Estimated by a model fitted to DFT

1. film of LuS(100) [Fm-3m] on TlSbTe2(11-20) [R-3m]: surrogate r2SCAN+rVV10 (remark: this method failed a lab check: work of separation) work of separation 0.96 J m-2
2. film of Ag2BaSnSe4(010) [I222] on Pr2O2Te(101) [I4/mmm]: surrogate r2SCAN+rVV10 work of separation 0.58 J m-2
3. Pm-3m Ni3Si(110) on P63/mmc PdTe(10-10): surrogate r2SCAN+rVV10 work of separation 2.7 J m-2
4. Fm-3m Co(110) on I41/amd NbBO4(110): surrogate r2SCAN+rVV10 (remark: this method failed a lab check: work of separation) work of separation 1.57 J m-2